Within ML-r2SCAN+rVV10, bilayer Nb3CrSe8 (remark: this method failed a lab check) is found to have a work of separation W_sep of 0.36 J m⁻².

Al2O3–SrO–MgO–SiO2 glass (22 mol% Al2O3, 30.5 mol% SrO, 29.3 mol% MgO, 18.3 mol% SiO2) was studied in ML-DFT (r2SCAN) (remark: a learned potential made the glass), where its ΔEf equals -3.1 eV atom⁻¹.